Estimated by a model fitted to DFT

α-V2C(110)/cubic V3Sn(100) | ML-estimated r2SCAN+rVV10 | work of separation 4.81 J/m²
cubic RuAl(110)/tetragonal Ta5Si3(110) | ML-estimated r2SCAN+rVV10 | work of separation 4.56 J/m²
cubic SrN2O6(100)/cubic ZnS(100) | ML-estimated r2SCAN+rVV10 | work of separation 0.29 J/m²
F-43m BeTe(100) on Fm-3m CeO2(110) | ML-estimated r2SCAN+rVV10 | work of separation 2 J/m²
orthorhombic Y4C5(110)/orthorhombic K2PtS2(001) | ML-estimated r2SCAN+rVV10 (remark: this method failed a lab check: work of separation) | work of separation 0.97 J/m²
rock-salt ErAs(100)/rock-salt NdN(100) | ML-estimated r2SCAN+rVV10 (remark: this method failed a lab check: work of separation) | work of separation 1.13 J/m²
film of Ga(010) on MgCO3(10−14) (calcite type) | ML-estimated r2SCAN+rVV10 (remark: this method failed a lab check: a work of adhesion's change between two substrates) | work of separation 0.29 J/m²
Fm-3m LaSb(100) on Fm-3m TiN(100) | ML-estimated r2SCAN+rVV10 | work of separation 0.93 J/m²
orthorhombic Pd3S(001)/tetragonal BaMoO4(101) | ML-estimated r2SCAN+rVV10 (remark: this method failed a lab check: work of separation) | work of separation 0.79 J/m²
cubic LuRh2(110)/rhombohedral NaInS2(10-14) | ML-estimated r2SCAN+rVV10 (remark: this method failed a lab check: work of separation) | work of separation 1.71 J/m²
cubic ZnGa2O4(111)/hexagonal K3P(10-10) | ML-estimated r2SCAN+rVV10 | work of separation 2.32 J/m²
cubic Mg2Sn(111)/cubic GaAs(111)B | ML-estimated r2SCAN+rVV10 | work of separation 1.37 J/m²